Surrogate-model predictions

| formula | symmetry | case | theory | result |
|---|---|---|---|---|
| m-HfO2 | - | Se_O substitution paired with a potassium atom at an interstitial site | ML-HSE06 | binding energy at E_F = the host's own trapped hole's level -1.66 eV |
| 4H-SiC | - | P_C-S_Si pair | ML-predicted HSE06 | binding energy of the neutral pair 1.12 eV |
| tetragonal SrTiO3 | - | Co_i interstitial beside Si substituting for Sr | ML-HSE06 | binding energy of the +4 complex 0.52 eV |
| HfSiO4 | I41/amd | Mg substituting for Si beside a Lu_Si substitution | ML-HSE06 | binding energy of the complex formed via Lu_Si(-1) + Mg_Si(0) → Lu_Si–Mg_Si(-1) 0.75 eV |
| α-Al2O3 | R-3c | 1NN complex of the H interstitial with a single As atom replacing O | surrogate HSE06 | binding energy of the -2 complex -0.06 eV |
| monoclinic Ga2O3 | - | O-on-Ga substitution and one Be atom in place of a host Ga atom side by side | ML-estimated HSE06 | pair binding energy at total charge -2 0.18 eV |
| silicon | - | Cd substituting for Si with a single Bi atom replacing Si as its nearest neighbour | ML-estimated HSE06 | reaction energy gain for Bi_Si(+1) + Cd_Si(-2) → Bi_Si–Cd_Si(-1) 1.2 eV |
| SiGe, ordered as zinc blende (the real alloy is random) | - | Sr_Ge-F_i pair | ML-estimated HSE06 | binding energy associated with Sr_Ge(0) + F_i(-1) → Sr_Ge–F_i(-1) 1.21 eV |
| rutile SnO2 | P42/mnm | N_O substitutional defect directly beside N substituting for O | ML-HSE06 | binding energy (positive if they attract) (between neutral defects) 0.32 eV |
| C | Fd-3m | complex of one H atom in an interstitial position and an interstitial Cu atom at nearest-neighbour separation | ML-HSE06 | fixed-charge binding energy for Cu_i(0) + H_i(-1) → Cu_i–H_i(-1) 1.16 eV |
| 2H-MoS2 | P63/mmc | one Al atom in place of a host Mo atom as a nearest neighbour of F occupying one S site | ML-HSE06 | charge-neutral pair binding energy 1.86 eV |
| zinc-blende CdTe | - | Cr interstitial and a single Ga atom replacing Cd side by side | ML-estimated HSE06 | binding energy (positive if they attract) (between neutral defects) 0.18 eV |
| crystalline InGaZnO4, with Ga and Zn ordered in rows | - | B on In's site next to interstitial H | surrogate HSE06 | neutral complex dissociation energy 0.93 eV |
| cubic InP | F-43m | Si atom occupying an In site next to W at an In site | surrogate HSE06 | pair binding energy for a Fermi level at mid-gap -0.22 eV |
| zinc-blende BAs | - | single Y atom replacing B directly beside C occupying one As site | ML-estimated HSE06 | neutral binding energy 1.09 eV |
| m-ZrO2 | - | interstitial Na next to interstitial O | ML-HSE06 | binding energy (positive if they attract) (Na_i(+1) + O_i(-2) → Na_i–O_i(-1)) 0.83 eV |
| HfZrO4 | Pc | yttrium replacing a hafnium atom beside copper at a zirconium site, an ordered alloy | estimated HSE06 | binding energy (positive if they attract) (between neutral defects) 1.02 eV |
| anatase TiO2 | - | W-on-Ti substitution adjacent to a single Ta atom replacing Ti | ML-estimated HSE06 | neutral-state association energy -0.01 eV |
| hexagonal La2O3 | - | Ge on La's site next to interstitial Cl | estimated HSE06 | binding energy (positive if they attract) (Ge_La(+1) + Cl_i(+1) → Ge_La–Cl_i(+2)) 0.52 eV |
| cuprite Cu2O | - | one Ta atom in place of a host Cu atom paired with a single Ge atom replacing Cu at nearest-neighbour distance | ML-estimated HSE06 | reaction energy gain for Ge_Cu(+1) + Ta_Cu(+2) → Ge_Cu–Ta_Cu(+3) -0.9 eV |
| wurtzite ZnO | - | Ga at a site normally held by Zn immediately neighbouring Mg occupying one Zn site | ML-estimated HSE06 | neutral-state association energy -0.02 eV |
| zinc-blende GaAs | - | substitutional Mg on the Ga site in the first coordination shell of the Ga-on-As substitution | ML-HSE06 | binding energy (positive if they attract) (Ga_As(+1) + Mg_Ga(-1) → Ga_As–Mg_Ga(0)) 0.71 eV |
| alpha-quartz SiO2 | P3221 | Ba_Si substitutional defect adjacent to one Sc atom in place of a host Si atom | estimated HSE06 | binding energy (positive if they attract) (Ba_Si(-2) + Sc_Si(-1) → Ba_Si–Sc_Si(-3)) -1.33 eV |
| zinc-blende GaP | - | P monovacancy in the first coordination shell of substitutional Ta on the Ga site | surrogate HSE06 | binding energy when E_F lies at the valence band's top -0.52 eV |
| wurtzite GaN | P63mc | interstitial Cr next to interstitial Cr | surrogate HSE06 | energy gain upon Cr_i(+2) + Cr_i(+2) → Cr_i–Cr_i(+4) -0.99 eV |
| bulk 2H-WS2 | - | Ca at a site normally held by W paired with the Ba_W substitutional defect at nearest-neighbour distance | estimated HSE06 | binding energy of the complex formed via Ba_W(-1) + Ca_W(-1) → Ba_W–Ca_W(-2) 1.17 eV |
| zinc-blende GaSb | F-43m | Mg occupying one Ga site directly beside the Ga vacancy | estimated HSE06 | binding energy (positive if they attract) (between neutral defects) 0.37 eV |
| bixbyite In2O3 | Ia-3 | nearest-neighbour pair of Ge substituting for In and As substituting for In | estimated HSE06 | fixed-charge binding energy (q = +1) 0.17 eV |
| rutile GeO2 | - | Sc on Ge's site next to Y on Ge's site | ML-HSE06 | binding energy at E_F = the valence band's top 0.89 eV |
| 2H-Se2W | No. 194 | vanadium at an interstitial site neighboring a tungsten vacancy | ML-HSE06 | Eb (Fermi energy at mid-gap, energy cost of separating the pair) 2.65 eV |
| diamond-cubic Ge | Fd-3m | substitutional N on the Ge sublattice next to interstitial Mn | ML-predicted HSE06 | fixed-charge binding energy (q = +1) 1.73 eV |
| orthorhombic Si2N2O | - | scandium at a silicon site beside a B_Si substitution | estimated HSE06 | binding energy at E_F = the conduction band's bottom -0.52 eV |